Wherever a method is named below, the value is a machine-learned estimate of what it would give, not a calculation or measurement. Some random noise has been added.

For a single Pt interstitial at the buried interface of Hf5Si3 (Mn5Si3 type)-covered Si(111) (remark: an idealized interface), ML-predicted r²SCAN gives the dopant segregation energy (best interface site relative to the semiconductor interior, negative if the interface is preferred) as -2.1 eV.
The short answer is that the ML-predicted r²SCAN interface segregation energy (lowest-energy interface site minus semiconductor bulk site) for Ga occupying one Si site at the boundary between Si(001) and a film of a-Mg0.8Al0.2O1.1 (remark: an idealized interface; a learned potential made the glass) is 0.1 eV.
If ML-predicted r²SCAN is used for the Al(001)/TiSi2(111) (C54 type) stack with 8.2 atoms/nm² of P between the layers (remark: not checked against measurements), the resulting work of separation (relaxed, with the impurity staying on whichever surface gives the lower energy) is 1.2 J m⁻².
This section concerns an Y substitutional on Ti complexed with a Si substitutional on Ti in rutile TiO2, whose association energy (neutral pair from neutral constituents, positive = bound) in ML-predicted HSE is 0.81 eV.
The predicted interface segregation energy for one Zn atom in place of a host Si atom at the plane of contact between V2H and Si(001) (remark: an idealized interface), using ML-predicted r²SCAN, is about -1.3 eV.
The table lists the ML-predicted HSE incremental interstitial binding energy for the defect in diamond-cubic Ge made by adding an interstitial vanadium atom to a complex of one vacancy and three Sb on adjoining lattice sites (remark: all defects neutral) as about 2.1 eV.
What does ML-predicted HSE give for the attachment energy (one extra neutral interstitial joining a neutral cluster, positive if bound) of interstitial Ni trapped by a vacancy with four Al on neighbouring lattice sites in α-germanium? 1.6 eV.
Checked the ML-predicted r²SCAN+rVV10 relaxed separation energy per unit area for Zr-ended orthorhombic perovskite-structured SrZrO3(101) covered first with 1/3 ML of H and then with Cr(110) (remark: this method failed a lab check: a work of adhesion's change between two substrates) and got 1.5 J m⁻².
